Within ML-r²SCAN, a Np3Se4(211) slab in I-43d is found to have an energy of adsorption of CO (r²SCAN meta-GGA) of -1.56 eV. The (010) surface of FeNbO4 in Cmmm was studied in ML-RPBE, where its energy of adsorption of CO (GGA-RPBE) equals -0.12 eV. Within ML-r²SCAN, a BaNiSi3(131) slab in Cmmm is found to have an energy of adsorption of CO (r²SCAN meta-GGA) of -1.71 eV. a Fe7CoSb2(210) slab in Pnma was studied in ML-r²SCAN, where its energy of adsorption of OH (r²SCAN meta-GGA) equals -0.75 eV. a CuPdGe2(110) slab in C2/c was studied in ML-RPBE, where its ΔE_H (RPBE) equals 0.12 eV. Within ML-r²SCAN, the (101) surface of Y2IrPd in P4/mmm is found to have an energy of adsorption of OH (r²SCAN meta-GGA) of -2.07 eV. a La3Cu2Au(01-12) slab in P-3m1 was studied in ML-RPBE, where its energy of adsorption of OOH (GGA-RPBE) equals 1.66 eV. Within an ML model of the study of adsorption in HSE06+D4 (starting from r2SCAN's structures), the (11-20) surface of Th2Ni2Sc in R32 is found to have a HSE06-D4 adsorption energy of OH of -2.53 eV.